Formula; Space group; System; Functional; Result
SnHg3Bi3As3S5; P-1; -; ML-r2SCAN+rVV10; direction-averaged phonon thermal conductivity of the isotopically pure crystal at 300 K from the Boltzmann transport equation with r2SCAN 0.6 W/(m·K)
Y2MnCr2In2S10; Cmm2; (011) face; ML-r2SCAN+D4; surface energy γ 0.7 J m-2